lithium samarium tungstate (LiSmW2O8) (I-4), (100) slab, from the bulk band edges by ML-HSE06 (remark: 4f levels left out) => ionization energy 8.95 eV